# Machine-learning estimates for real and hypothetical materials (not first-principles results)

Crystal	Space group	System	Functional	Remark	Transition level above valence band (+1/0) [eV]
CaS	Fm-3m, No. 225	I replacing S (I_S)	ML-HSE	further charges may be stable	3.39
BiGa2OF7	Imm2, No. 44	Lu replacing Bi (Lu_Bi)	ML-HSE	further charges may be stable	1.05
YV3O9	P2_1/m, No. 11	vanadium antisite on the Y site	ML-HSE	further charges may be stable	2.13
PrSm3AlGa3O12	P-1, No. 2	interstitial Sm (Sm_i)	ML-HSE	further charges may be stable; 4f levels left out	5.21
BaP3	C2/m, No. 12	F replacing P (F_P)	ML-HSE	further charges may be stable	0.24
CoSi2GeAs2	P1, No. 1	H in an interstitial position (H_i)	ML-HSE	further charges may be stable	0.72
ordered LiInTe0.5Se1.5	C2, No. 5	Sn replacing In (Sn_In)	ML-DD-RSH-CAM	further charges may be stable	2.21
TbInZrS5	Pnma, No. 62	In vacancy (V_In)	ML-HSE	further charges may be stable; 4f levels left out	0.76
Cu2MoO4	Fddd	interstitial H	ML-DD-RSH-CAM	further charges may be stable	1.45
CaSe	Fm-3m	F on Se's site	ML-HSE	further charges may be stable	2.90
InO	I4/mmm, No. 139	H in an interstitial position (H_i)	ML-HSE	further charges may be stable	1.60
CdAl4As3PSe	R3m, No. 160	interstitial Se (Se_i)	ML-HSE	further charges may be stable	0.54